compound, space group, method, energy of formation [eV per atom]
Cl1 F6 Pu2, Immm, ML-r²SCAN, -3.8
Cu2HgSnIS3, Cm, ML-r2SCAN+rVV10, -0.3